# Neural-network predictions for known or invented materials

Calculations on La8Sc16S15 [R-3m, No. 166] with ML-r2SCAN (remark: without LO-TO splitting) yield a highest optical phonon frequency at Γ of 343 cm⁻¹.
With ML-r2SCAN with hybrid band edges, we obtain for amorphous Dy0.7Hf0.3O1N0.43 on 4H-SiC (remark: a learned potential made the glass; this method failed a lab check; 4f levels left out) a conduction-band offset (Dy0.7Hf0.3O1N0.43 minus 4H-SiC) of -0.11 eV.
With ML-optB86b-vdW, we obtain for Ni6GeSe2 [I4mm] an estimated band gap of 0.00 eV.
Calculations on InCuCdSe3 [Cc] (at 300 K) with ML-r2SCAN yield a κL (isotopically pure) of 4.0 W/(m K).
With ML-r2SCAN, we obtain for Sc2Ag5B3Se10 [Pnc2] a κL (avg., isotopically pure, 300 K, r2SCAN-BTE) of 0.38 W/(m K).
Calculations on amorphous iron-niobium-boron (75 at.% Fe, 14 at.% Nb and 11 at.% B) with ML-r2SCAN (remark: a learned potential made the glass) yield a mass per unit volume of 7.72 g cm⁻³.
With ML-r2SCAN+rVV10, we obtain for amorphous In73Ga22Ge5 oxide (remark: a learned potential made the glass) an energy of formation from the elements of -1.83 eV atom⁻¹.
With ML-r2SCAN, we obtain for RhPd2Al3 [P-3m1, No. 164] a modulus of elasticity in shear of 55 GPa.
Calculations on amorphous germanium-antimony-tellurium-selenium (11 at.% Ge, 19 at.% Sb, 10 at.% Te and 60 at.% Se) with ML-r2SCAN+rVV10 (remark: a learned potential made the glass) yield a Young's modulus E of 17.0 GPa.
Calculations on YZn on CdSe(0001) with ML-r2SCAN with HSE06 band edges (remark: this method failed a lab check) yield a Schottky barrier to the conduction band of -0.54 eV.
Calculations on InCrO4Cl [C2/m, No. 12] with ML-r2SCAN yield an effective mass of electrons of 3.7 m_e.
With ML-HSE06, we obtain for amorphous germanium-silicon-arsenic-selenium (18 at.% Ge, 14 at.% Si, 13 at.% As and 55 at.% Se) (remark: a learned potential made the glass) an estimated band gap (tail states excluded) of 2.26 eV.
With ML-r2SCAN and r2SCAN+rVV10, we obtain for Sr2OSe [P4/nmm] a high-frequency dielectric constant of 4.27.
Calculations on an InGaAs (43.75% In)/In0.0625Al0.625Ga0.3125As0.8125Sb0.1875 heterostructure (substrate: InP(110)) with ML-HSE06+SOC (remark: this method failed a lab check) yield a valence-band offset (In0.4375Ga0.5625As minus In0.0625Al0.625Ga0.3125As0.8125Sb0.1875) of 0.05 eV.
Calculations on a neutral O monovacancy (V_O) in HfSnO4 [Pca21, No. 29] (O-rich) with ML-r2SCAN yield a formation energy of 4.64 eV.
With ML-r2SCAN, we obtain for AlHfBO5 [P21/c] an ion-clamped dielectric constant (r²SCAN) of 3.55.
Calculations on BaPtTi2O6 [P1, No. 1] with ML-PBEsol+U (remark: without LO-TO splitting) yield a highest optical phonon frequency at Γ of 771 cm⁻¹.
With ML-r2SCAN, we obtain for Fe5Rh6Pt [Cmmm, No. 65] a plasma energy of 4.43 eV.
With ML-DD-RSH-CAM, we obtain for an interstitial H atom (H_i) in RbPt2S3 [R-3m, No. 166] (remark: further charges may be stable) a (+/0) donor level above the valence band of 1.23 eV.
Calculations on AlZn12B7O24 [P-1, No. 2] with ML-r2SCAN yield a bulk modulus B of 138 GPa.
Calculations on CaScSn2CF9 [P21, No. 4] with ML-HSE06 yield an estimated band gap of 4.61 eV.
With ML-r2SCAN+rVV10, we obtain for Rb6CaBr8 [Cm] an effective hole mass of 8.8 m_e.
Calculations on the GdB2/H-terminated diamond(111) metal-semiconductor junction with ML-r2SCAN with HSE06 band edges (remark: this method failed a lab check; 4f levels left out) yield a Schottky barrier to the conduction band of 3.83 eV.
With ML-r2SCAN, we obtain for the (101) surface of NbRe2 [I4/mmm] an E_vac − EF of 4.03 eV.